Machine-learning estimates (not first-principles results).

Formula; Space group; Case; Method; Remark; Result
GeSiO4; P3121; point defect Sb_Si, growth conditions most conducive to defect formation; ML-r2SCAN with HSE06 band edges; further charges may be stable; formation energy with the Fermi level at midgap 1.43 eV
SrMg2O3 (strontium magnesium oxide); Immm; point defect H_i; an ML model of the study of a defect (r2SCAN, against HSE06's band edges); further charges may be stable; formation energy of the defect with the Fermi level at mid-gap, under growth conditions that favour it 1.30 eV